Estimates for ideal, clean interfaces

compound; method; ideal work of separation [J m⁻²]
monoclinic HgCdO₂(111̄) on an orthorhombic AgCu₂PS₄(010) substrate; ML-estimated r2SCAN+rVV10; 0.67